Machine-learning estimates for materials that may not exist (not simulated directly)

| formula | theory | remark | per-atom formation energy [eV atom⁻¹] |
|---|---|---|---|
| melt-quenched amorphous Ge0.16Te0.31S0.53 | ML-r²SCAN+D3 | a learned potential made the glass | -0.1 |